Machine-learning estimates, not calculations

Imm2 Cu2SnTe3(010) on R-3c LaCuO3(10-14) was studied in ML-predicted r²SCAN+rVV10, where its W_sep equals 0.77 J/m^2. the ErMg(110)/LiC(101) interface was studied in ML-predicted r²SCAN+rVV10 (remark: this method failed a lab check: work of separation), where its W_sep equals 1.13 J/m^2. Within ML-predicted r²SCAN+rVV10, the Ru(0001)/Co₂AlSi₂(11-20) interface is found to have a W_sep of 4.31 J/m^2. Within ML-predicted r²SCAN+rVV10, the Cu₂CdGeSe₄(001)/LaLuO₃(100) interface is found to have a W_sep of 0.76 J/m^2.